barium ruthenium phosphide (Ba3Ru7P2) [Cmc2_1, orthorhombic] / ML-DFT (r2SCAN) / g(E_F) 0.575 per eV per atom
Ho5Ta3Nb3Zn6Co3 [P31m, trigonal] / ML-DFT (r2SCAN) / g(E_F) 0.641 per eV per atom
intermetallic Y2Cu2Mo [R-3m, rhombohedral] / ML-DFT (r2SCAN) / g(E_F) 0.684 per eV per atom
Hf5Mn2SiAgRh3 [R-3m] / ML-DFT (r2SCAN) / g(E_F) 0.467 per eV per atom
Hf2Sc12Ga3Rh [P-4m2] / ML-DFT (r2SCAN) / g(E_F) 0.80 per eV per atom
Zr4MoPdPtW [P3m1] / ML-DFT (r2SCAN) / g(E_F) 0.72 per eV per atom
intermetallic YbFe2Au2 [I4/mmm, tetragonal] / ML-DFT (r2SCAN) / g(E_F) 0.94 per eV per atom
GdRh5P3 [Pnma] / ML-DFT (r2SCAN) / g(E_F) 0.398 per eV per atom